At the ML-PBEsol level, the Nb-Zn compound Nb3Zn in P4/nmm, tetragonal shows a B0 of 161 GPa. At the ML-HSE06 level, SrCa3Ga2Cu2O12 in Pccm shows a predicted energy gap of 1.11 eV.